Estimates, from a fitted model

Columns: ML-estimated band gap [electronvolts]; ML-estimated volume modulus [GPa]; ML-estimated ΔH_f [eV/at.]; ML-estimated characteristic Debye temperature [kelvin]; ML-estimated fusion temperature [kelvin]
Cs₂SnBr₄.₄Cl₁.₆, 3.27 10.5 -1.57 117 780
CaTa₂As₂O₁₁, 3.94 81 -2.48 394 1596
Fe₁.₉₆Co₀.₀₄TeO₆, 2.38 202 -1.48 581 1511
Gd₂S₀.₉Te₀.₁O₂, 4.01 114 -3.55 354 2290
CdHg₃(SeCl₂)₂, 2.35 26.1 -0.76 135 727
Cs₂Zn₃S₄, 3.98 31.2 -1.22 226 1353
CsNd2ZnSe4, 2.22 36.3 -1.79 190 1513
ZrAg₂PbS₄, 1.42 55 -0.82 194 1244
ScAg(AsSe3)2, 1.14 33.0 -0.56 189 916
KGePS₅, 2.99 19.7 -0.71 234 833
Mn₆GeWS₈, 1.55 69 -0.82 305 1421
CsBS₂, 3.76 13.7 -1.04 148 815
CdSe0.26S0.74, 2.19 59 -0.77 206 1587
Y₂Ge₂Se₇, 1.64 40.7 -1.14 220 1222
Na1.7Cr0.99Ti0.3O4, 1.52 49.2 -2.17 389 1129
Mg₂SbS₂I₃, 2.14 20.9 -0.95 173 880